Surrogate-model predictions

When As hopping between interstitial positions in Ga1 N1 (q = +1) is calculated with estimated HSE06 hybrid DFT, the migration barrier is 0.98 eV.
We ran ML-estimated HSE06 hybrid DFT on Bi on Si's site next to interstitial Co in diamond cubic Si in Fd-3m (remark: shallow levels aren't counted) and found that its (2+/+) CTL above the VBM is 0.71 eV.
When Li on Ga's site next to Mo on Ga's site in beta-Ga2O3 in C2/m is calculated with surrogate HSE06 hybrid DFT, the complex binding energy (positive if bound) for E_F at the CBM is 0.11 eV.
When La_{Zr}–P_{O} in monoclinic ZrO₂ is calculated with surrogate HSE06 hybrid DFT (remark: shallow levels aren't counted), the (4+/2+) CTL above the VBM is 2.38 eV.
When Te_{O}–Ti_{Hf} in m-HfO₂ is calculated with estimated HSE06 hybrid DFT, the complex binding energy (positive if bound) for Te_{O}²⁺ + Ti_{Hf}⁰ ⇌ (Te_{O}-Ti_{Hf})²⁺ is 1.2 eV.
When Ca_{Zn}–In_{Zn} in O1 Zn1 is calculated with estimated HSE06 hybrid DFT, the complex binding energy (positive if bound) for neutral defects is 0.01 eV.
When Nb_{Si}–Vac_{O} in quartz (SiO₂) in P3₂21 is calculated with ML-predicted HSE06 hybrid DFT, the complex binding energy (positive if bound) for Nb_{Si}⁺ + Vac_{O}⁰ ⇌ (Nb_{Si}-Vac_{O})⁺ is 0.83 eV.
When W on In's site next to interstitial vanadium (V, which isn't a vacancy) in InGaZnO4 in P2/m (an ordered alloy) is calculated with surrogate HSE06 hybrid DFT (remark: shallow levels aren't counted), the (5+/4+) CTL above the VBM is 1.46 eV.
We ran ML-estimated HSE06 hybrid DFT on Mn_{Al}–W_{Al} in Al1 N1 and found that its complex binding energy (positive if bound) for Mn_{Al}⁰ + W_{Al}³⁺ ⇌ (Mn_{Al}-W_{Al})³⁺ is 0.1 eV.
We ran ML-HSE06 hybrid DFT on Ge_{Al}–Beᵢ in alpha-Al₂O₃ in R3̄c and found that its complex binding energy (positive if bound) for Ge_{Al}⁻ + Beᵢ⁰ ⇌ (Ge_{Al}-Beᵢ)⁻ is 1.41 eV.
When Sr_{W}–Ti_{W} in tungstenite (WS₂) in P6₃/mmc is calculated with ML-predicted HSE06 hybrid DFT (remark: shallow levels aren't counted), the (−/2−) CTL above the VBM is 0.85 eV.
When Ca on Cd's site next to interstitial Cl in zinc-blende CdTe in F-43m is calculated with ML-estimated HSE06 hybrid DFT, the complex binding energy (positive if bound) for Ca_{Cd}⁰ + Clᵢ⁺ ⇌ (Ca_{Cd}-Clᵢ)⁺ is 0.3 eV.
We ran surrogate HSE06 hybrid DFT on C_{Si}–Te_{C} in 4H-SiC (remark: shallow levels aren't counted) and found that its (+/0) CTL above the VBM is 2.16 eV.
When Co hopping between interstitial positions in zircon-type HfSiO₄ in I4₁/amd (q = +3) is calculated with surrogate r2SCAN meta-GGA, the migration barrier is 1.05 eV.
When B_{Hf}–La_{Hf} in ordered Hf₀.₅Zr₀.₅O₂ in Pc (an ordered alloy) is calculated with surrogate HSE06 hybrid DFT, the complex binding energy (positive if bound) for B_{Hf}⁰ + La_{Hf}⁰ ⇌ (B_{Hf}-La_{Hf})⁰ is 1.6 eV.
We ran ML-HSE06 hybrid DFT on Sn_{Zn}–Hᵢ in Se1 Zn1 and found that its complex binding energy (positive if bound) for Sn_{Zn}⁰ + Hᵢ⁺ ⇌ (Sn_{Zn}-Hᵢ)⁺ is 1.29 eV.
We ran ML-estimated r2SCAN meta-GGA on Pd hopping between interstitial positions in zinc-blende ZnS in F4̄3m (q = 0) and found that its migration barrier is 0.57 eV.
We ran estimated HSE06 hybrid DFT on Cᵢ–Liᵢ in Ga1 Sb1 and found that its complex binding energy (positive if bound) for Cᵢ⁰ + Liᵢ⁺ ⇌ (Cᵢ-Liᵢ)⁺ is 0.5 eV.
When Sn hopping between interstitial positions in rhombohedral YOF in R3̄m (q = +2) is calculated with estimated HSE06 hybrid DFT, the migration barrier is 1.78 eV.
When In on Ga's site next to interstitial Ni in zinc-blende GaP in F-43m is calculated with ML-estimated HSE06 hybrid DFT (remark: shallow levels aren't counted), the (2+/+) CTL above the VBM is 0.03 eV.
We ran surrogate HSE06 hybrid DFT on Te_{N}–Zn_{Si} in sinoite (Si₂N₂O) (remark: shallow levels aren't counted) and found that its (+/0) CTL above the VBM is 1.64 eV.
We ran ML-HSE06 hybrid DFT on F_{As}–Si_{Ga} in As1 Ga1 and found that its complex binding energy (positive if bound) for F_{As}⁰ + Si_{Ga}⁺ ⇌ (F_{As}-Si_{Ga})⁺ is 0.58 eV.
When Hf on Zr's site next to Na on Si's site in ZrSiO4 in I41/amd is calculated with ML-estimated HSE06 hybrid DFT (remark: shallow levels aren't counted), the (2+/+) CTL above the VBM is 0.27 eV.
When diffusion of the Li_{Ru}-Vac_{Ru} complex in Ru is calculated with ML-estimated r2SCAN meta-GGA, the migration barrier is 1.9 eV.
When As_{Ge}–Liᵢ in Ge is calculated with ML-HSE06 hybrid DFT (remark: shallow levels aren't counted), the (2+/0) CTL above the VBM is 0.56 eV.
We ran ML-HSE06 hybrid DFT on Ta on Zn's site next to interstitial Be in ZnTe in F-43m and found that its complex binding energy (positive if bound) for Ta_{Zn}⁺ + Beᵢ⁰ ⇌ (Ta_{Zn}-Beᵢ)⁺ is 0.49 eV.
When B_{In}–W_{In} in bixbyite In₂O₃ is calculated with ML-predicted HSE06 hybrid DFT, the complex binding energy (positive if bound) for E_F at midgap is 0.6 eV.
We ran ML-HSE06 hybrid DFT on Se_{C}–Clᵢ in diamond (C) (remark: shallow levels aren't counted) and found that its (2+/+) CTL above the VBM is 0.85 eV.
When O on Sn's site next to interstitial Fe in rutile SnO2 in P42/mnm is calculated with ML-HSE06 hybrid DFT, the complex binding energy (positive if bound) for neutral defects is 3.44 eV.
We ran ML-HSE06 hybrid DFT on La_{Sr}–Si_{O} in tetragonal SrTiO₃ and found that its complex binding energy (positive if bound) for E_F at midgap is -0.1 eV.
We ran surrogate HSE06 hybrid DFT on a Sc atom occupying a Ge lattice site adjacent to vanadium at an interstitial site in zinc-blende Si₀.₅Ge₀.₅ in F4̄3m (an ordered alloy) (remark: shallow levels aren't counted) and found that its (+/0) CTL above the VBM is 0.59 eV.
We ran estimated HSE06 hybrid DFT on Y_{Ti}–Zn_{Ti} in anatase (TiO₂) and found that its complex binding energy (positive if bound) for Y_{Ti}⁻ + Zn_{Ti}⁰ ⇌ (Y_{Ti}-Zn_{Ti})⁻ is 0.48 eV.